Calculated results with some random noise added

At the approximate HSE06 level, the Si vacancy immediately neighbouring S at a site normally held by O in α-quartz SiO2 shows a binding energy associated with S_O(0) + v_Si(0) → S_O–v_Si(0) of 6.59 eV.

According to approximate HSE06, the C_O-V_O complex in monoclinic HfO2 has a E(+4/0) − E_VBM of 2.66 eV.

According to approximate HSE06, the In_Si-In_Si complex in silicon has a neutral binding energy of 0.99 eV.

According to approximate HSE06, Al on Hf's site next to interstitial H in HfZrO4 (space group Pc) (an ordered alloy) has an energy lowering upon pairing, Al_Hf(-1) + H_i(-1) → Al_Hf–H_i(-2) of 0.15 eV.

At the approximate HSE06 level, zinc on the aluminum site paired with a V_O vacancy in α-Al2O3 shows a pair binding energy at total charge +2 of 0.74 eV.

At the approximate HSE06 level, substitutional phosphorus on the silicon sublattice paired with a hydrogen atom at an interstitial site in 4H-SiC shows a binding energy (positive if they attract) (P_Si(+1) + H_i(+1) → P_Si–H_i(+2)) of -0.38 eV.

According to approximate HSE06, C on the N site paired with a vacancy on the N site in wurtzite AlN (space group P63mc) has a binding energy of the neutral pair of 3.51 eV.

According to approximate HSE06, Y at a Zr site next to a vacant O site in monoclinic ZrO2 has a transition level above valence band (+1/0) of 3.64 eV.